These calculated values have been blurred a little, so none is exact

Crystal & Symmetry & System & Functional & Remark & Result \\
\hline
diamond (C) & - & substitutional Al dopant paired with a substitutional O dopant & approximate HSE06 & - & binding energy of the complex (Fermi energy at the valence band edge, positive means attraction) 4.37 eV \\
c-In$_2$O$_3$ & - & Ge substituting for In paired with W substituting for In & approximate HSE06 & - & binding energy of the complex (Fermi energy at the conduction band edge, positive means attraction) -0.88 eV \\
hexagonal BN & - & diffusion of interstitial S, 2- charge state & approximate HSE06 & - & migration energy for two-dimensional diffusion in the (0 0 1) plane 1.12 eV \\
α-Al2O3 & R-3c & vacancy of Al next to interstitial H & approximate HSE06 & the host may rearrange around v_Al–H_i(+2); v_Al(+3) can rearrange into a lower defect; the host may rearrange around v_Al(+3); v_Al can rearrange into a lower defect & binding energy of the complex (Fermi energy at the valence band edge, positive means attraction) 0.61 eV \\
alpha-quartz SiO2 & P3221 & N on O's site next to interstitial Na & approximate HSE06 & - & binding energy of the complex (Fermi energy at the valence band edge, positive means attraction) -1.05 eV \\
4H-SiC & P6$_3$mc & Be substituting for Si paired with an interstitial O atom & approximate HSE06 & Be_Si–O_i can rearrange into a lower defect & (2−/−) level relative to the valence band maximum 1.97 eV \\
monoclinic HfO$_2$ & P2$_1$/c & Zr substituting for Hf paired with an interstitial Li atom & approximate HSE06 & - & binding energy of the complex (Fermi energy at mid-gap, positive means attraction) -0.2 eV \\
cubic Y2O3 & Ia-3 & Hf on Y's site next to a vacancy of O & approximate HSE06 & - & (+/2+) level relative to the valence band maximum 3.78 eV \\
ordered ferroelectric Hf$_{0.5}$Zr$_{0.5}$O$_2$ & - & diffusion of interstitial Ta, 2+ charge state, unpaired electrons: 1 & approximate HSE06 & - & migration barrier along [0 0 1] 2.61 eV \\
YOF & R-3m & La migration by the vacancy mechanism, rhombohedral, on Y's site, paired with a vacancy of Y, charge -3 & approximate r²SCAN & - & migration energy for two-dimensional diffusion in the (0 0 1) plane 3.66 eV \\
2H-MoS2 & P63/mmc & O on S's site next to Ta on Mo's site & approximate HSE06 & - & binding energy of the complex (Fermi energy at the conduction band edge, positive means attraction) 0.17 eV \\
monoclinic ZrO2 & P21/c & Cl on O's site next to Nb on Zr's site & approximate HSE06 & - & binding energy of the complex (Cl$_{O}^{+}$ + Nb$_{Zr}^{-}$ ⇌ (Cl$_{O}$-Nb$_{Zr}$)$^{0}$, positive means attraction) 0.94 eV \\
zinc blende GaAs & F$\bar{4}$3m & Be substituting for Ga paired with Si substituting for As & approximate HSE06 & - & binding energy of the complex (Be$_{Ga}^{-}$ + Si$_{As}^{-}$ + h⁺ ⇌ (Be$_{Ga}$-Si$_{As}$)$^{-}$, positive means attraction) -0.05 eV \\
CuAu-I ordered InGaAs2 & P-4m2 & Be on Ga's site next to a vacancy of Ga, an ordered alloy & approximate HSE06 & Be_Ga–v_Ga can rearrange into a lower defect; v_Ga can rearrange into a lower defect & binding energy of the complex (Be$_{Ga}^{-}$ + V$_{Ga}^{2-}$ ⇌ (Be$_{Ga}$-V$_{Ga}$)$^{3-}$, positive means attraction) -0.44 eV \\
InGaZnO$_4$ & P2/m & Mg substituting for Zn paired with a vacancy on the Ga sublattice, ordered alloy & approximate HSE06 & v_Ga can rearrange into a lower defect & binding energy of the complex (Mg$_{Zn}^{0}$ + V$_{Ga}^{3-}$ ⇌ (Mg$_{Zn}$-V$_{Ga}$)$^{3-}$, positive means attraction) -0.09 eV \\
wurtzite GaN & P6$_3$mc & O substituting for N paired with Sn substituting for Ga & approximate HSE06 & - & binding energy of the complex (neutral pair from neutral constituents, positive means attraction) 0.54 eV \\
zinc-blende SiGe & F-43m & Sn on Ge's site next to interstitial H, an ordered alloy & approximate HSE06 & Sn_Ge–H_i(+1) can rearrange into a lower defect & (−/+) level relative to the valence band maximum 0.8 eV \\
hexagonal La$_2$O$_3$ & - & diffusion of the Ge$_{La}$-V$_{La}$ complex, 2- charge state & approximate r²SCAN & The lowest form's or the saddle's largest moves, in the smaller cell and then in HSE06, add up to over 0.8 Å, so HSE06's value is less sure & migration energy for two-dimensional diffusion in the (0 0 1) plane 1.87 eV \\
rutile TiO$_2$ & - & Al substituting for Ti & approximate HSE06 & sensitive to the host's soft mode & (−/0) level relative to the valence band maximum 0.41 eV \\
zinc blende ZnSe & - & selenium divacancy & approximate HSE06 & - & binding energy of the complex (V$_{Se}^{0}$ + V$_{Se}^{2+}$ ⇌ (V$_{Se}$-V$_{Se}$)$^{2+}$, positive means attraction) 0.41 eV \\
sphalerite ZnTe & - & zinc divacancy & approximate HSE06 & v_Zn–v_Zn can rearrange into a lower defect & binding energy of the complex (V$_{Zn}^{2-}$ + V$_{Zn}^{-}$ ⇌ (V$_{Zn}$-V$_{Zn}$)$^{3-}$, positive means attraction) -0.08 eV \\
diamond cubic Si & Fd-3m & Sb on Si's site next to interstitial Cl & approximate HSE06 & - & binding energy of the complex (Sb$_{Si}^{+}$ + Cl$_{i}^{0}$ + e⁻ ⇌ (Sb$_{Si}$-Cl$_{i}$)$^{0}$, positive means attraction) 0.47 eV \\
β-Si$_3$N$_4$ & - & Ti substituting for Si paired with a vacancy on the N sublattice & approximate HSE06 & - & (2−/−) level relative to the valence band maximum 3.45 eV \\
zinc blende ZnS & - & diffusion of interstitial As, 1- charge state & approximate r²SCAN & - & migration barrier for 3D percolation 0.78 eV \\
c-BAs & - & C substituting for As paired with a vacancy on the As sublattice & approximate HSE06 & C_As–v_As(0) can rearrange into a lower defect; v_As(+1) can rearrange into a lower defect & binding energy of the complex (C$_{As}^{-}$ + V$_{As}^{+}$ ⇌ (C$_{As}$-V$_{As}$)$^{0}$, positive means attraction) 0.5 eV \\
wurtzite AlN & - & Ge substituting for Al paired with Zn substituting for Al & approximate HSE06 & - & (0/+) level relative to the valence band maximum 0.27 eV \\
wurtzite ZnO & P63mc & F on O's site next to Ga on Zn's site & approximate HSE06 & - & binding energy of the complex (F$_{O}^{+}$ + Ga$_{Zn}^{+}$ ⇌ (F$_{O}$-Ga$_{Zn}$)$^{2+}$, positive means attraction) -0.78 eV \\
Cu2O & Pn-3m & Mg on Cu's site next to Zn on Cu's site & approximate HSE06 & - & binding energy of the complex (Fermi energy at the valence band edge, positive means attraction) -0.25 eV \\
argutite (GeO$_2$) & - & Ga substituting for Ge paired with N substituting for O & approximate HSE06 & - & binding energy of the complex (Ga$_{Ge}^{-}$ + N$_{O}^{-}$ ⇌ (Ga$_{Ge}$-N$_{O}$)$^{2-}$, positive means attraction) -0.52 eV \\
MgO & Fm$\bar{3}$m & magnesium divacancy & approximate HSE06 & - & (3−/2−) level relative to the valence band maximum 2.05 eV \\
fluorite-type NiSi$_2$ & - & diffusion of the Al$_{Ni}$-V$_{Ni}$ complex & approximate r²SCAN & In r2SCAN the search met a form with two or more host atoms on other elements' sites, 3.2 eV under the path's top & migration barrier for 3D percolation 3.51 eV \\
monoclinic Ga$_2$O$_3$ & - & Fe substituting for Ga paired with an interstitial H atom & approximate HSE06 & - & binding energy of the complex (Fe$_{Ga}^{0}$ + H$_{i}^{+}$ ⇌ (Fe$_{Ga}$-H$_{i}$)$^{+}$, positive means attraction) 0.11 eV \\